Task: estimate the ML-r²SCAN with HSE06 band edges result for ZrAl3 on an AlGaN2 (000-1) substrate (remark: this method failed a lab check).
Answer: electron Schottky barrier 1.47 eV

Q: What does ML-r²SCAN with HSE06's shift give for amorphous B86Ta14 oxide (remark: a learned potential made the glass; this method failed a lab check)?
A: The estimated Tauc bandgap Eg is 5.55 eV.

Task: estimate the ML-DFT (r2SCAN) result for amorphous AlMgOxNy (Al:Mg = 91:9, O:N = 57:43) (remark: a learned potential made the glass).
Answer: total dielectric constant (electronic + ionic) 9.4

Q: What does ML-DFT (r2SCAN) give for Cd in an hcp Co matrix (T = 850 K)?
A: The Gibbs energy of GB segregation is -0.58 eV.

Q: What does ML-DFT (r2SCAN) give for MoAu5(130) [Cmmm, No. 65]?
A: The specific surface energy is 1.08 J m-2.

Q: What does ML-DFT (r2SCAN) give for Ca8Rh2Y [I4/mmm, No. 139]?
A: The plasma energy ħω_p is 2.41 eV.

Task: estimate the ML-r²SCAN+rVV10 result for Ag (100) [Fm-3m]/IrO2 (110) [P42/mnm] (remark: this method failed a lab check).
Answer: work of separation 1.83 J m-2

Task: estimate the ML-r²SCAN+rVV10 result for As2OS2 [C2/m, No. 12].
Answer: conduction-band effective mass 0.39 m_e

Q: What does ML-hybrid DFT (HSE06) give for Cd2Zn3I8 [P21/m, No. 11]?
A: The estimated energy gap is 3.12 eV.

Q: What does ML-r²SCANh give for BiSbSe3 [P21/c, No. 14]?
A: The electronic dielectric constant is 11.7.

Q: What does ML-r²SCAN+rVV10 with HSE06 band edges give for a Si (100) [Fd-3m]/Sm2O2S (01-11) [P-3m1] junction (remark: 4f levels left out)?
A: The VBM of Si relative to Sm2O2S is 2.36 eV.

Task: estimate the ML-HSE06+SOC result for the GaSb/InxGa1−xAs (x = 0.75) interface on GaAs(001) (remark: this method failed a lab check).
Answer: CBM of In0.75Ga0.25As relative to GaSb -0.67 eV

Task: estimate the ML-r²SCAN+rVV10 result for bilayer TaRhSe4 (remark: this method failed a lab check).
Answer: work of separation 0.341 J m-2

Task: estimate the ML-DFT (r2SCAN) result for Sr2Si7Rh5 [Pmna, No. 53].
Answer: bulk resistivity at room temperature 78 μΩ·cm

Task: estimate the ML-DFT (r2SCAN) result for Mg7Zr5Sc14P7N2 [Cmcm, No. 63].
Answer: plasma energy ħω_p 1.77 eV

Q: What does ML-r²SCAN+rVV10 give for Y2ZnNiS6 [Pc, No. 7]?
A: The estimated energy gap is 0.36 eV.

Task: estimate the ML-DFT (r2SCAN) result for TiNi2Ga on InP(001).
Answer: interface energy 0.25 J m-2

Task: estimate the ML-r²SCAN+rVV10 with HSE06 band edges result for F-43m GaAs(110) on Pca21 Bi2MoO6(110), fit 2.
Answer: VBM of GaAs relative to Bi2MoO6 2.58 eV

Task: estimate the ML-DFT (r2SCAN) result for amorphous Zr0.33Co0.15B0.52 (remark: a learned potential made the glass).
Answer: mass density (ρ) 6.32 g/cm3

Task: estimate the ML-DFT (r2SCAN) result for YPd5P [P4/mmm].
Answer: ΔHf -0.80 eV/atom

Task: estimate the ML-DFT (r2SCAN) result for Na2Ti5O11 [C2/m] (at 300 K).
Answer: phonon thermal conductivity of the isotopically pure crystal 2.17 W/mK

Q: What does ML-DFT (r2SCAN) give for a TiSi3 gate on a-SiO2 (remark: a learned potential made the glass; this method failed a lab check)?
A: The eWF is 4.26 eV.

Q: What does ML-HSE06+SOC give for the In0.5Al0.125Ga0.375P/ZnSe1−xTex (x = 0.375) interface on GaAs(001) (remark: this method failed a lab check)?
A: The CBM of ZnSe0.625Te0.375 relative to In0.5Al0.125Ga0.375P is 0.07 eV.

Q: What does ML-r²SCAN+rVV10 give for SbGa2Bi2 [Cmm2, No. 35]?
A: The ΔHf is 0.04 eV/atom.